Estimates, from a fitted model

For each compound: ML-estimated band-gap energy [electron volts]; ML-estimated hardness [GPa]; ML-estimated thermal conductivity [W/(m K)]; ML-estimated heat of formation [eV per atom]; ML-estimated Debye θ [K]
Ni3SeO6 is 3.02 7.1 5.7 -1.2 509
In2Bi4Pb4S4.55O8.45 is 1.41 1.71 0.9 -1.1 213
Ba4In4PbSe12 is 1.99 1.97 0.48 -1.3 181
MgCd2ZnSe4 is 2.45 1.39 2.5 -0.9 214
RbNiZrSe3 is 0.54 2.15 0.9 -1.2 192
BaCu1.88Ag0.12SnS4 is 1.99 2.74 0.9 -0.9 269
K2Mg2Te3O12 is 3.44 5.7 2.7 -1.8 410
Ga2AgTe2As is 0.94 2.67 1.5 -0.33 216
orthorhombic Ca0.99YCd0.01CuS3 (No. 63) is 2.56 2.89 1.8 -1.9 322
Cd0.78Ca0.22O is 2.68 4.67 4.7 -1.8 379
Li14Lu2B6O19 is 6.51 4.87 2.8 -2.7 555
B10.94N0.06H8Cl2 is 5.10 2.51 5.1 -0.27 375
HoSrPO is 1.99 6.4 2.9 -2.6 339
AgCo0.3Fe0.7O2.058 is 1.63 5.2 3.9 -1.1 334
orthorhombic Cs2S3Te (No. 62) is 2.42 0.98 0.57 -0.9 131
Ni0.8Cu0.2O is 2.51 6.2 12 -1.2 516